Estimates for ideal, clean interfaces

tetragonal Ta2B(001) on top of α-NdB3O6(10-1) was studied in estimated r2SCAN+rVV10 (remark: this method failed a lab check: work of separation), where its work of interfacial separation equals 1.81 J/m2.
orthorhombic NbB(001) on top of SnSe(100) [Pnma] was studied in estimated r2SCAN+rVV10 (remark: this method failed a lab check: work of separation), where its work of interfacial separation equals 1.74 J/m2.
cubic TiN(100) on top of cubic LaSn3(100) was studied in estimated r2SCAN+rVV10, where its work of interfacial separation equals 1.11 J/m2.
Within estimated r2SCAN+rVV10, Pm-3m NdCd(100) on Fd-3m MgCu2(110) is found to have a work of interfacial separation of 2.48 J/m2.
Within estimated r2SCAN+rVV10, rhombohedral BiFeO3(11-20) on top of TiO2(112) [I41/amd] is found to have a work of interfacial separation of 1.14 J/m2.
Within estimated r2SCAN+rVV10, orthorhombic Pd7Se4(110) on top of trigonal IrGe4(0001) is found to have a work of interfacial separation of 2.36 J/m2.
Within estimated r2SCAN+rVV10, Ca(111) on Ta2C(0001) (anti-CdI2 structure) (remark: this method has passed no lab check, and failed one on pairs that react) is found to have a work of separation (WoS) of 2.24 J/m2.
cubic IrP3(100) on top of tetragonal TmOI(001) was studied in estimated r2SCAN+rVV10, where its work of interfacial separation equals 0.26 J/m2.
Within estimated r2SCAN+rVV10, Fm-3m LiI(110) on F-43m InP(100) is found to have a work of interfacial separation of 0.47 J/m2.
Within estimated r2SCAN+rVV10, Al(111) on a Ta-terminated TaN(0001) (tungsten carbide type) substrate (remark: this method has passed no lab check, and failed one on pairs that react) is found to have a work of separation (WoS) of 4.42 J/m2.
Pm-3m Ti3AlN(110) on Fm-3m LaH2(110) was studied in estimated r2SCAN+rVV10, where its work of interfacial separation equals 2.43 J/m2.
hexagonal TaSi2(10-10) on top of cubic Li3Sb(110) was studied in estimated r2SCAN+rVV10 (remark: this method failed a lab check: work of separation), where its work of interfacial separation equals 1.83 J/m2.
Within estimated r2SCAN+rVV10, cubic V3Sn(110) on top of cubic NaCl(110) (remark: this method failed a lab check: work of separation) is found to have a work of interfacial separation of 0.94 J/m2.
Within estimated r2SCAN+rVV10, Pm-3n Mo3Si(100) on P4/mmm FePt(001) is found to have a work of interfacial separation of 4.47 J/m2.
Within estimated r2SCAN+rVV10, fcc Ni(100) on top of cubic SiGe(110) (remark: this method failed a lab check: work of separation) is found to have a work of interfacial separation of 3.76 J/m2.
Within estimated r2SCAN+rVV10, cubic LiBr(110) on top of trigonal BeF2(10-11) is found to have a work of interfacial separation of 0.59 J/m2.
Within estimated r2SCAN+rVV10, D022 NbGa3(001) on top of tetragonal Ba2SnO4(001) (remark: this method failed a lab check: work of separation) is found to have a work of interfacial separation of 0.78 J/m2.
Within estimated r2SCAN+rVV10, tetragonal ScVO4(100) on top of cubic TbNiSb(110) is found to have a work of interfacial separation of 1.57 J/m2.